We used a machine-learned model to estimate what the named method would give for every value below; these are not calculations or measurements. Some random noise has been added.

For a system consisting of the W(110)/HfN(110) (rock salt structure) interface with Cl impurities at 9.2e14 cm⁻² (remark: not checked against measurements), the ML-predicted r2SCAN work of separation (relaxed separated slabs minus the joined interface, per unit area, with the impurity on its preferred side) is about 0.9 J/m².
In ML-predicted HSE06, the binding energy (neutral pair relative to its separate neutral parts, positive if bound) associated with the 1NN complex of C at a site normally held by O with an interstitial Zr atom in In2O3 is 3.3 eV.
In ML-predicted r2SCAN, the work of separation (relaxed, with the impurity staying on whichever surface gives the lower energy) associated with rutile-type GeO2(110) covered first with a sheet density of 2.8e14 Cl atoms per cm² and then with Cr(110) (remark: not checked against measurements) is 0.03 J/m2.
We report the ML-predicted r2SCAN+rVV10 relaxed separation work (lower of the values for leaving the impurity on the film or on the substrate) for the Mo(110)-on-TaN-ended ε-Fe2N-type Ta2N(10-11) interface carrying 12.7 atoms of Cl per square nanometre (remark: this method has passed no lab check, and failed one on pairs that react) as about 2.5 J/m2.
As for an interface between WB2 and Si(111) containing the O_i defect (remark: an idealized interface), the segregation energy (minimum dopant energy over interface sites minus its energy within the semiconductor) with ML-predicted r2SCAN comes out at -0.85 eV.
Using ML-predicted HSE06, we find that the binding energy (cost of moving the two defects far apart, all species neutral) for substitutional Pt on the N site next to the V_O defect in Si2N2O (Cmc21) is 2.8 eV.
Note that the ML-predicted HSE06 incremental binding energy (separate cluster and interstitial minus the combined complex, all neutral) for an interstitial Mo atom attached to a vacant site bordered by one Te in substitutional positions in Si (Fd-3m) is 3.14 eV.
Checked the ML-predicted HSE06 defect-defect binding energy for the 1NN complex of F substituting for O with one Mo atom in an interstitial position in fluorite CeO2 (remark: all defects neutral) and got 0.16 eV.
Result for a defect pair in monolayer MoS2 with an adsorbed Au atom next to a vacancy on the S sublattice, ML-predicted HSE06 level, pairing energy (isolated neutral defects minus neutral pair, positive if bound): 3.0 eV.
With the ML-predicted HSE06 functional, the trapping energy (energy released when the neutral cluster binds one more neutral interstitial) for silicon containing the Nb_i defect attached to the vacancy-dopant cluster GeV works out to about 2.88 eV.
Within the ML-predicted HSE06 approximation, the defect-defect binding energy for the nearest-neighbour pair of the Si vacancy and substitutional Be on the Si site in SiGe (remark: all defects neutral) takes the value 0.6 eV.
Evaluating the segregation energy per atom (most stable interface position minus a position inside the semiconductor) for an extra Cl atom between lattice sites at the interface of Si(001) with an overlayer of Mg (remark: an idealized interface) with ML-predicted r2SCAN gives -2.8 eV.
With the ML-predicted HSE06 functional, the pair stabilization energy (energy saved by combining two neutral defects into a neutral complex) for an extra Sc atom between lattice sites adjacent to the F interstitial in rhombohedral LaAlO3 works out to about 5.1 eV.
ML-predicted HSE06 puts the pair stabilization energy (energy saved by combining two neutral defects into a neutral complex) for SiGe (F-43m) with Au on the Si sublattice sitting right next to Co at an interstitial site at about 1.4 eV.
For a vacancy with one Bi on neighbouring lattice sites in silicon with an interstitial vanadium atom attached, we find the ML-predicted HSE06 trapping energy (energy released when the neutral cluster binds one more neutral interstitial) to be about 2.4 eV.
